These calculated values have been blurred a little, so none is exact

monoclinic hafnium(IV) oxide in P21/c, No. 14, H_i-V_O by approximate hybrid DFT (HSE06) (remark: at or just beyond a band edge in HSE06) → transition level above valence band (-2/-3) 6 eV
α-aluminum(III) oxide, N_O-Ga_Al by approximate hybrid DFT (HSE06) → binding energy (positive if they attract) (Ga_Al(0) + N_O(-1) → Ga_Al–N_O(-1)) 0.28 eV
4H-carborundum, P_C-B_Si by approximate hybrid DFT (HSE06) (remark: B_Si–P_C(0) can rearrange into a lower defect) → binding energy (positive if they attract) (B_Si(-1) + P_C(+1) → B_Si–P_C(0)) 1.88 eV